Machine-learning estimates, not calculations

We ran ML-HSE06 on the C vacancy beside substitutional Zn on the C sublattice in 4H-SiC (space group P63mc) (remark: shallow levels aren't counted) and found that its transition level above valence band (+2/+1) is 0.64 eV.
We ran ML-predicted HSE06 on Be on Zr's site next to P on Hf's site in Hf0.5Zr0.5O2 in hafnia's polar orthorhombic form, with Hf and Zr in alternate (001) planes (remark: shallow levels aren't counted) and found that its +3/+2 thermodynamic level (from VBM) is 0.42 eV.
We ran estimated HSE06 on a complex of barium replacing a hafnium atom and iodine at an oxygen site in monoclinic HfO2 and found that its fixed-charge binding energy (q = -3) is 0.81 eV.
When the In_Zn substitutional defect with an interstitial C atom as its nearest neighbour in B4 ZnO is calculated with ML-estimated HSE06, the binding energy (positive if they attract) (Fermi level at the valence band's top) is -1.21 eV.